crystal & theory & remark & unrelaxed W_sep [J m-2] \\
\hline
Ru3W on amorphous ZrO2 & ML-r²SCAN & a learned potential made the glass & 2.27 \\
a-HfSiO4 with a largely disordered PbPd overlayer, with 4.5 O/nm² at the interface & ML-r²SCAN & a learned potential made the glass & 1.60 \\
crystalline Hf3RuC4 on amorphous ZrO2 with 4.5 O/nm² between them & ML-r²SCAN & a learned potential made the glass & 4.06 \\
a-ZrO2 with a Fe3W overlayer & ML-r²SCAN & a learned potential made the glass & 2.62 \\